Estimates, from a fitted model

Columns: ML-estimated band gap energy [electronvolts]; ML-estimated bulk modulus [GPa]; ML-estimated average atomic volume [Å³ per atom]; ML-estimated thermal conductivity [W/(cm K)]; ML-estimated high-frequency dielectric constant
hexagonal Na₆ZnTe₄ (P6₃mc): 2.77, 22.5, 30, 0.011, 4.59
SrSF: 2.77, 55, 19.7, 0.021, 3.35
Tl₀.₉₇Ag₀.₀₃Se: 0.81, 26.9, 28, 0.0042, 11.4
ZnPtO₃: 2.07, 193, 10.7, 0.08, 6.5
DyNb₀.₁Ta₀.₉O₄: 4.82, 173, 12.3, 0.026, 4.42
Rb₃Lu₂As₃S₁₂: 2.33, 22.1, 27, 0.011, 4.58
Nd₁.₈In₀.₂₄S₂.₉₂Se₀.₀₄: 2.36, 77, 23, 0.011, 7.2
Ca₃Al₂V₆H₆O₁₈: 2.08, 110, 10.2, 0.032, 3.75
Sr2.98Pb0.02N0.92O0.06Sb: 1.09, 52, 28, 0.016, 8.2
SrGa₂SnS₆: 2.71, 39.6, 24, 0.010, 5.3
Ti₀.₈₈₇₈C₀.₀₇₇₂P₀.₀₆₈O₁.₉₆₇: 3.25, 163, 11.6, 0.031, 5.0
Ni₀.₅₁₃Al₁.₇₂₃₄Fe₀.₇₃₈₆O₄: 2.48, 198, 9.7, 0.063, 3.56
CsCu2.96Ag0.04S2: 1.60, 37.9, 21, 0.0055, 6.4
Mn₃B₂N₄: 2.33, 140, 9.9, 0.15, 6.2
Si₀.₀₅C₀.₉₅: 4.38, 358, 6.5, 5.0, 5.8
Sr0.1Ba1.78Ta15O32: 0.28, 152, 12.6, 0.026, 8.2